These calculated values have been blurred a little, so none is exact.

Next is V_S-O_S in 2H-WS2, where approximate HSE06 puts the acceptor level (0/-) above Ev at about 0.8 eV.
Within the approximate HSE06 approximation, the complex binding energy (> 0 is attractive) for neutral pair from neutral constituents for P on S's site next to a vacancy of Mo in 2H-MoS2 (P63/mmc) (remark: P_S–v_Mo(0) can rearrange into a lower defect; P_S–v_Mo can rearrange into a lower defect) takes the value 1.86 eV.
Going by approximate r2SCAN+rVV10 with HSE06 band edges, the conduction band offset Ec(Cu2ZnGeSe4) − Ec(AgAlS2) for I-42m Cu2ZnGeSe4(103) on I-42d AgAlS2(103) should be -1.33 eV.
The approximate r2SCAN data give the Em (3D, upper bound) for O migration by the interstitial mechanism in TiSi2 (Fddd, C54) as 0.7 eV.
For a solid solution of rhodium in cobalt at a temperature of 700 K, the solute segregation energy at the strongest trapping site at the approximate r2SCAN level of theory is -0.7 eV.
This section concerns Se for Si in plane 1 (site 5, with 4 Ti and 2 Si as neighbours) at a contact of amorphous Ti0.50(Si,Ge)0.50 on Si0.5Ge0.5, wide sample 4, whose electron barrier height shift in approximate r2SCAN (VASP, relaxed) is 0.0 eV.
Turning to BaSiN2 (010)/CeO2 (110), the approximate r2SCAN+rVV10 ideal work of separation (W_sep) amounts to about 1.3 J/m2.
With the approximate r2SCAN functional, the donor level (+/0) above Ev for Ta_Hf-Al_Hf in o-HfO2 (Pca2_1, No. 29) works out to about -0.04 eV.
If approximate r2SCAN is used for As in place of N at the interface of Al0.25Ga0.75N on GaN(0001) (0.71×10¹⁴ per cm²), the resulting segregation energy from bulk Al0.25Ga0.75N is about -0.28 eV.
Method: approximate HSE06 + spin-orbit coupling; property: conduction band offset Ec(AlP0.3125Sb0.6875) − Ec(In0.3125Ga0.6875Sb); structure: an InxGa1−xSb (x = 0.3125)/AlP1−xSbx (x = 0.6875) heterostructure grown on GaSb(001); value: 0.2 eV.
[approximate HSE06] The complex binding energy (> 0 is attractive) for neutral pair from neutral constituents for N_O-C_O in m-HfO2 (remark: a level of C_O–N_O may be missing) is 3.09 eV.
